The following values are all machine-learning estimates of the named functional's results, rather than calculations or measurements. Some random noise has been added.

The estimated HSE06 prediction for the neutral binding energy (referenced to the two isolated neutral defects, positive if pairing is favoured) of one Co atom in an interstitial position with a single Hf atom replacing Mo as its nearest neighbour in bulk 2H-MoS2 is 1.4 eV.
At the estimated HSE06 level, the association energy (energy released on pairing, with all species neutral) for Te on the As sublattice and interstitial Li in adjacent positions in the AlAs lattice is 0.2 eV.
The estimated HSE06 number for the binding energy of interstitial F next to Bi occupying one F site in CaF2 (remark: all defects neutral) is 3.6 eV.
At the estimated HSE06 level, the neutral complex binding energy for rock-salt MgO with Cu substituting for Mg sitting right next to a single Mg vacancy is about -0.3 eV.
Note that the estimated HSE06 pair stabilization energy (energy saved by combining two neutral defects into a neutral complex) for P on the Si sublattice next to the Si vacancy in zircon, ZrSiO4 is 5.0 eV.
In this work, the pair stabilization energy (energy saved by combining two neutral defects into a neutral complex) for the nearest-neighbour configuration of the Mg_La substitutional defect and one Ni atom in an interstitial position in LaAlO3 at the estimated HSE06 level is 5.7 eV.
The table lists the estimated HSE06 complex binding energy (sum of the two neutral formation energies minus that of the neutral pair) for zinc-blende ZnSe with Si on the Se sublattice sitting right next to the Ni_i defect as 3.1 eV.
For a system consisting of the nearest-neighbour configuration of Ba substituting for Zr and S substituting for O in zircon, ZrSiO4, the estimated HSE06 binding energy (separated minus paired, all defects neutral) is about 0.9 eV.
The pair binding energy obtained with estimated HSE06 for zircon, ZrSiO4 containing Pt occupying one Si site and the Sc interstitial as nearest neighbours (remark: all defects neutral) is about 7.6 eV.
Estimated HSE06 predicts the pair dissociation energy (energy needed to split the neutral pair into isolated neutral defects) for a complex of Ti at an interstitial site and an extra Cu atom between lattice sites at nearest-neighbour separation in monoclinic HfO2 to be about 0.2 eV.
The predicted neutral complex binding energy for the nearest-neighbour pair of the F_i defect and the Ti_i defect in bulk 2H-WSe2, using estimated HSE06, is 2.4 eV.
Estimated HSE06 puts the defect binding energy (pair and separate parts all uncharged, positive means bound) for ZrO2 with one W atom in an interstitial position sitting right next to a single Sn atom replacing Zr at 1.2 eV.
For the 1NN complex of Cl occupying one O site with Mn at an interstitial site in SnO (P4/nmm), the estimated HSE06 defect-pair binding energy (all species neutral, positive for attraction) is about 0.1 eV.
We report the estimated HSE06 association energy (energy released on pairing, with all species neutral) for hexagonal La2O3 containing substitutional Sb on the O site and Sb substituting for O as nearest neighbours as 0.92 eV.
